Machine-learning estimates, not calculations

* beta-Ga2O3 [C2/m], vacancy of O next to interstitial Ga: estimated hybrid DFT (HSE06) binding energy of the complex (($\mathrm{V_{O}}$-$\mathrm{Ga_{i}}$)[5+] from $\mathrm{V_{O}}$[2+] + $\mathrm{Ga_{i}}$[3+], energy released on pairing) -1.46 eV
* Si, K-Sb pair ($\mathrm{K_{i}}$–$\mathrm{Sb_{Si}}$): ML-estimated hybrid DFT (HSE06) binding energy of the complex (($\mathrm{Sb_{Si}}$-$\mathrm{K_{i}}$)[0] from $\mathrm{Sb_{Si}}$[+] + $\mathrm{K_{i}}$[+] + 2 e⁻, energy released on pairing) -0.12 eV
* monoclinic HfO$_{2}$, Na-Ba pair (NaHf–BaHf): ML-hybrid DFT (HSE06) binding energy of the complex (Fermi level at the host's own trapped hole's level, energy released on pairing) 0.76 eV
* alpha-quartz SiO$_{2}$ [P3$_{2}$21, trigonal], Ga-Cd pair (GaO–CdSi): ML-estimated hybrid DFT (HSE06) (remark: shallow levels aren't counted) ε(2-/-) − E$_{v}$ 6.29 eV
* θ-Al$_{2}$O$_{3}$, migration of the $\mathrm{Sr_{Al}}$–$\mathrm{V_{Al}}$ pair, charge state -4: ML-DFT (r2SCAN) migration barrier 3.04 eV
* β-Si$_{3}$N$_{4}$ [P6$_{3}$/m, hexagonal], Y-Ta pair (YSi–TaSi): ML-hybrid DFT (HSE06) binding energy of the complex (($\mathrm{Ta_{Si}}$-$\mathrm{Y_{Si}}$)[+] from $\mathrm{Ta_{Si}}$[+] + $\mathrm{Y_{Si}}$[0], energy released on pairing) 0.4 eV
* rhombohedral LaAlO$_{3}$, Mn-F pair (MnLa–FO): ML-hybrid DFT (HSE06) (remark: shallow levels aren't counted) ε(-/0) − E$_{v}$ 4.63 eV
* cubic Y$_{2}$O$_{3}$ [Ia$\bar{3}$, cubic], O-Ga pair ($\mathrm{O_{i}}$–$\mathrm{Ga_{Y}}$): surrogate hybrid DFT (HSE06) (remark: shallow levels aren't counted) E$_{c}$ − ε(0/+) 4.64 eV
* 4H-SiC, Mg-F pair (MgSi–FC): ML-predicted hybrid DFT (HSE06) (remark: shallow levels aren't counted) ε(0/+) − E$_{v}$ 1.83 eV
* tetragonal ZrO$_{2}$, migration of the $\mathrm{S_{O}}$–$\mathrm{V_{O}}$ pair, charge state 0: estimated DFT (r2SCAN) migration barrier 2.63 eV
* CaF$_{2}$ [Fm$\bar{3}$m, cubic], Na-N pair (NaCa–NF): ML-hybrid DFT (HSE06) binding energy of the complex (neutral defects, energy released on pairing) 2.88 eV
* hexagonal La2O3 [P-3m1], Re on La's site next to S on O's site: surrogate hybrid DFT (HSE06) binding energy of the complex (($\mathrm{Re_{La}}$-$\mathrm{S_{O}}$)[4-] from $\mathrm{Re_{La}}$[4-] + $\mathrm{S_{O}}$[0], energy released on pairing) 1.1 eV
* zinc-blende GaP [F-43m], Hf on Ga's site next to interstitial Ni: estimated hybrid DFT (HSE06) binding energy of the complex (($\mathrm{Hf_{Ga}}$-$\mathrm{Ni_{i}}$)[2+] from $\mathrm{Hf_{Ga}}$[+] + $\mathrm{Ni_{i}}$[+], energy released on pairing) -0.29 eV
* InGaZnO$_{4}$ [P2/m, monoclinic], P-F pair (PO–FO), an ordered alloy: ML-hybrid DFT (HSE06) (remark: shallow levels aren't counted) ε(2+/4+) − E$_{v}$ 1.04 eV
* InP [F-43m], Ni migration by the interstitial mechanism, zinc-blende, charge +2: estimated hybrid DFT (HSE06) migration barrier 1.03 eV
* orthorhombic Si$_{2}$N$_{2}$O, migration of the Ta interstitial, charge state +1: ML-estimated DFT (r2SCAN) migration barrier 0.99 eV
* anatase TiO$_{2}$, migration of the H interstitial, charge state -1: ML-DFT (r2SCAN) migration barrier 0.79 eV
* MgO, vacancy-vacancy pair (VO–VMg): ML-hybrid DFT (HSE06) binding energy of the complex (neutral defects, energy released on pairing) 7.04 eV
* GaN, Cr-Al pair ($\mathrm{Cr_{i}}$–$\mathrm{Al_{Ga}}$): ML-predicted hybrid DFT (HSE06) (remark: shallow levels aren't counted) ε(2+/3+) − E$_{v}$ 0.58 eV
* bixbyite In$_{2}$O$_{3}$ [Ia$\bar{3}$, cubic], H-Ta pair ($\mathrm{H_{i}}$–$\mathrm{Ta_{In}}$): ML-hybrid DFT (HSE06) binding energy of the complex (neutral defects, energy released on pairing) -0.59 eV
* ZnTe, migration of the $\mathrm{As_{Te}}$–$\mathrm{V_{Te}}$ pair, charge state -1: ML-estimated DFT (r2SCAN) migration barrier 2.04 eV
* ZnO, Sb-As pair (SbZn–AsO): ML-estimated hybrid DFT (HSE06) (remark: shallow levels aren't counted) ε(2+/3+) − E$_{v}$ 0.26 eV
* Pt, migration of the $\mathrm{Au_{Pt}}$–$\mathrm{V_{Pt}}$ pair: ML-predicted DFT (r2SCAN) migration barrier 1.44 eV
* rutile GeO$_{2}$ [P4$_{2}$/mnm, tetragonal], Y-F pair (YGe–FO): estimated hybrid DFT (HSE06) binding energy of the complex (neutral defects, energy released on pairing) 4.07 eV
* h-BN, N-Cr pair ($\mathrm{N_{i}}$–$\mathrm{Cr_{i}}$): estimated hybrid DFT (HSE06) (remark: shallow levels aren't counted) ε(2-/-) − E$_{v}$ 5.37 eV
* ZrSiO4 [I41/amd], Ag on Zr's site next to Y on Zr's site: ML-estimated hybrid DFT (HSE06) binding energy of the complex (($\mathrm{Ag_{Zr}}$-$\mathrm{Y_{Zr}}$)[-] from $\mathrm{Ag_{Zr}}$[0] + $\mathrm{Y_{Zr}}$[-], energy released on pairing) 0.21 eV
* CdTe, migration of the P interstitial, charge state +1: ML-estimated DFT (r2SCAN) migration barrier 0.6 eV
* cubic diamond (C), Li-As pair ($\mathrm{Li_{i}}$–$\mathrm{As_{C}}$): estimated hybrid DFT (HSE06) binding energy of the complex (($\mathrm{As_{C}}$-$\mathrm{Li_{i}}$)[2+] from $\mathrm{As_{C}}$[+] + $\mathrm{Li_{i}}$[+], energy released on pairing) -1 eV
* GaAs, Ge-Ba pair (GeGa–BaGa): estimated hybrid DFT (HSE06) binding energy of the complex (($\mathrm{Ba_{Ga}}$-$\mathrm{Ge_{Ga}}$)[+] from $\mathrm{Ba_{Ga}}$[0] + $\mathrm{Ge_{Ga}}$[+], energy released on pairing) 0.22 eV
* HfZrO$_{4}$ [Pc, monoclinic], Li-Ga pair (LiZr–GaHf), an ordered alloy: ML-hybrid DFT (HSE06) (remark: shallow levels aren't counted) ε(2-/-) − E$_{v}$ 1.46 eV
* AlN, Be-Te pair ($\mathrm{Be_{i}}$–$\mathrm{Te_{N}}$): surrogate hybrid DFT (HSE06) binding energy of the complex (($\mathrm{Te_{N}}$-$\mathrm{Be_{i}}$)[+] from $\mathrm{Te_{N}}$[+] + $\mathrm{Be_{i}}$[0], energy released on pairing) 0.62 eV
* garnet Y$_{3}$Al$_{5}$O$_{12}$, migration of the Fe interstitial, charge state 0: estimated DFT (r2SCAN) migration barrier 0.46 eV